These calculated values have been blurred a little, so none is exact

Q: What does approximate HSE06 give for a complex of F at an O site and F on the O site in α-Al2O3?
A: The binding energy with the Fermi level at the conduction band's bottom is 1.34 eV.

Q: What does approximate HSE06 give for a nearest-neighbor pair of substitutional yttrium on the hafnium sublattice and magnesium substituting for hafnium in monoclinic HfO2?
A: The E_B (neutral) is 0.79 eV.

Task: estimate the approximate HSE06 result for the nearest-neighbour pair of the Ga vacancy and F on the O sublattice in β-Ga2O3 (remark: v_Ga(+2) can rearrange into a lower defect; the host may rearrange around v_Ga(+2); v_Ga can rearrange into a lower defect).
Answer: equilibrium binding energy at the host's own trapped hole's level -1.19 eV

Q: What does approximate HSE06 give for a vacancy on the Zn site beside Sn substituting for Zn in wurtzite ZnO?
A: The binding energy (positive if they attract) (between neutral defects) is 4.7 eV.